Surrogate-model predictions for possibly hypothetical materials (not first-principles results)

[ML-r²SCAN with HSE06 band edges] sodium monosulfide [Fm-3m, no. 225], point defect F_S (remark: further charges may be stable): transition level above valence band (+1/0) = 3.0 eV
[ML-r²SCAN with HSE06 band edges] RbGaAs2O7 [P-1], Te on As's site (remark: further charges may be stable): transition level above valence band (+1/0) = 3.5 eV
[ML-r²SCAN+rVV10 with HSE06 band edges] CuAsO4 [C2/m, no. 12], point defect Va_As (remark: further charges may be stable): transition level above valence band (+1/0) = 0.9 eV
[ML-r²SCAN+rVV10 with HSE06 band edges] FrRbS [P63/mmc, no. 194], point defect N_S (remark: further charges may be stable): transition level above valence band (+1/0) = 1.1 eV
[ML-r²SCAN with HSE06 band edges] BiAgOs2O8 [P4/m, no. 83], point defect Bi_Ag (remark: further charges may be stable): transition level above valence band (+1/0) = 1.3 eV
[ML-r²SCAN with HSE06 band edges] CsCoPO4 [P21/c, no. 14], point defect S_O (remark: further charges may be stable): transition level above valence band (+1/0) = 0.9 eV
[ML-hybrid DFT (HSE06)] magnesium carbodiimide [Pnma, no. 62], point defect H_i (remark: further charges may be stable): transition level above valence band (+1/0) = 2.7 eV
[ML-hybrid DFT (HSE06)] BaCdBiF [P4/nmm, no. 129], point defect Va_Ba (remark: further charges may be stable): transition level above valence band (+1/0) = 0.0 eV
[ML-hybrid DFT (HSE06)] boron monoxide [R-3m, no. 166], point defect Y_O (remark: further charges may be stable): transition level above valence band (+1/0) = 2.1 eV
[ML-r²SCAN with HSE06 band edges] calcium dihydroxide [P-3m1, no. 164], point defect O_H (remark: further charges may be stable): transition level above valence band (+1/0) = 1.7 eV
[ML-DD-RSH-CAM] Ta4Co5As5 [I-4, no. 82], point defect S_As (remark: further charges may be stable): transition level above valence band (+1/0) = 1.7 eV
[ML-r²SCAN with HSE06 band edges] Ba2BeTe3 [Pnma], Be on Ba's site (remark: further charges may be stable): transition level above valence band (+1/0) = 0.1 eV
[ML-hybrid DFT (HSE06)] ordered In1.5Ga0.5O3 [Ia-3, no. 206], point defect I_O (remark: further charges may be stable): transition level above valence band (+1/0) = 2.7 eV
[ML-r²SCAN with HSE06 band edges] Ag2CdZn3Ga2S8 [P1], Pt on Ag's site (remark: further charges may be stable): transition level above valence band (+1/0) = 0.9 eV
[ML-DD-RSH-CAM] Ag2CdGeTe2Se2 [C2, no. 5], point defect In_Cd (remark: further charges may be stable): transition level above valence band (+1/0) = 1.0 eV
[ML-r²SCAN with HSE06 band edges] RbCaF3 [Pm-3m], S on F's site (remark: further charges may be stable): transition level above valence band (+1/0) = 3.1 eV